Estimates for ideal, clean interfaces

Formula & Theory & Remark & Interface separation energy [J m-2] \\
\hline
PtGe$_2$ (010) (Pnnm) grown on CuAlO$_2$ (11-20) (R-3m) & ML-predicted r2SCAN+rVV10 & this method failed a lab check: work of separation & 0.95 \\
Pt$_2$Si (101) (I4/mmm) grown on HfTe$_5$ (010) (Cmcm) & ML-predicted r2SCAN+rVV10 & - & 0.87 \\
Pm (0001) (P6$_3$/mmc) grown on HfN (100) (Fm-3m) & ML-predicted r2SCAN+rVV10 & - & 2.14 \\
I41/amd Mo2N(001) on Pm-3m PbTiO3(100) & ML-predicted r2SCAN+rVV10 & this method failed a lab check: work of separation & 2.23 \\